ML-DFT (r2SCAN) predicts that Ag4Cu5O10 (space group P2/m) has a vibrational free energy at 1000 K of -252 meV per atom.